Estimates for ideal, clean interfaces

Nb3Si2(111) on LiGa(111); ML-estimated r2SCAN+rVV10; interface separation energy: 2.1 J m-2
Pm-3m HoHg(111) on Fd-3m YIr2(111); ML-estimated r2SCAN+rVV10; interface separation energy: 3.9 J m-2
Al(100) on wurtzite CuI(10-10); ML-estimated r2SCAN+rVV10 (remark: this method failed a lab check: work of separation); interface separation energy: 0.8 J m-2
R-3m PdCoO2(01-12) on I41/amd Sn(100); ML-estimated r2SCAN+rVV10; interface separation energy: 1.5 J m-2
Nb5B6(010) on VH2(110); ML-estimated r2SCAN+rVV10; interface separation energy: 3.7 J m-2
MoN(10-10) on AlAs(100); ML-estimated r2SCAN+rVV10 (remark: this method failed a lab check: work of separation); interface separation energy: 2.2 J m-2
Fm-3m VH2(111) on Pm-3n Nb3Sn(111); ML-estimated r2SCAN+rVV10; interface separation energy: 2.7 J m-2
Fm-3m Pd(111) on P63/mmc Al5C3N(0001); ML-estimated r2SCAN+rVV10 (remark: this method failed a lab check: work of separation); interface separation energy: 2.4 J m-2